{"compound": "V2Ta4Mo3", "space_group": "P-3m1, trigonal", "method": "ML-r2SCAN meta-GGA", "resistivity times mean free path along best axis [×10⁻¹⁶ Ω m²]": 6.9}
{"compound": "MoCr5Ga6", "space_group": "P2/m, monoclinic", "method": "ML-r2SCAN meta-GGA", "resistivity times mean free path along best axis [×10⁻¹⁶ Ω m²]": 23.7}